Surrogate-model predictions

monoclinic HfO2, complex of indium on the hafnium site and lanthanum at a hafnium site by ML-estimated HSE06 -> complex binding energy, In_Hf(+1) + La_Hf(0) → In_Hf–La_Hf(+1) 1.25 eV